Values estimated by a neural network for known or invented materials:

## ordered Sn0.25Ge0.5Si0.25 [#115], Sn vacancy
ML-r2SCAN with HSE06 band edges results
remark: further charges may be stable
E(1-/0) - E_VBM: 0.3 eV